Estimated by a model fitted to DFT

β-Ga2O3 in C2/m, Mo on Ga's site next to N on O's site
functional: estimated HSE06
pairing energy for neutral defects (positive if bound): 1.5 eV